Within ML-r²SCAN, Ir5SiTi (Cmcm, no. 63) is found to have a rigidity modulus of 152 GPa. Within ML-r²SCAN, Au4ErPd5 (Immm, no. 71) is found to have a ρ(300 K) of 8 uOhm cm. Within ML-r²SCAN, a GaNScTi2(001) slab (P4/mmm, no. 123) is found to have a workfunction of 3.2 eV. COs6Ta2 (Fm-3m, no. 225) was studied in ML-r²SCAN, where its formation energy per atom equals -0.2 eV atom⁻¹.